Machine-learning estimates, not calculations

crystal, method, remark, W_sep [J/m2]
AgAlS2 (103) with an InGaAs2 (100) [zincblende (110)] overlayer, ML-predicted r2SCAN+rVV10, -, 0.76
P63/mmc Zr2InN(0001) on Fm-3m HfN(100), ML-predicted r2SCAN+rVV10, -, 2.35
KF (100) with a NbAu2 (10-11) overlayer, ML-predicted r2SCAN+rVV10, this method failed a lab check: work of separation, 0.63
ZrSiSe (001) with a Ru (10-11) overlayer, ML-predicted r2SCAN+rVV10, -, 1.97
monoclinic Al2O3 (100) with a NdZn (100) overlayer, ML-predicted r2SCAN+rVV10, this method failed a lab check: work of separation, 0.92
PtGe (001) with an Y4C5 (100) overlayer, ML-predicted r2SCAN+rVV10, -, 2.33
ferroelectric orthorhombic HfO2 (100) with a ThN (100) overlayer, ML-predicted r2SCAN+rVV10, this method failed a lab check: work of separation, 2.46
LiAlSi (100) with a TlCl (100) overlayer, ML-predicted r2SCAN+rVV10, -, 0.74
Sn (101) with an YPd3 (100) overlayer, ML-predicted r2SCAN+rVV10, -, 2.97
InVO4 (011) with a CaF2 (110) overlayer, ML-predicted r2SCAN+rVV10, -, 0.54
RuGa2 (010) with a tetragonal PbTiO3 (100) overlayer, ML-predicted r2SCAN+rVV10, -, 1.22
Cu (100) with a Nb5N6 (10-10) overlayer, ML-predicted r2SCAN+rVV10, -, 3.39